Surrogate-model predictions

a film of rhombohedral NiS(02-21) on hexagonal NbAu<sub>2</sub>(10-11) was studied in ML-predicted r²SCAN+rVV10, where its interfacial work of separation equals 2.3 J/m^2.